{"compound": "Ag₉In₆Nb₁₁O₄₁", "space_group": "P6₃/m", "system": "(0001)-oriented surface, from the bulk band edges", "method": "ML-r²SCAN", "ionization potential (IP) [eV]": 5.76}
{"compound": "orthorhombic perovskite RhGdO₃", "system": "(1 1 0)-oriented surface, from the bulk band edges", "method": "ML-r²SCAN", "ionization potential (IP) [eV]": 4.60}
{"compound": "TaGaCd₂N₄", "space_group": "I4̄2m", "system": "(1 0 1)-oriented surface, from the bulk band edges", "method": "ML-r²SCAN", "ionization potential (IP) [eV]": 5.04}
{"compound": "PbDy2Te4", "space_group": "P2/m", "system": "(001) surface, from the bulk band edges", "method": "ML-r²SCAN", "remark": "4f levels left out", "ionization potential (IP) [eV]": 4.31}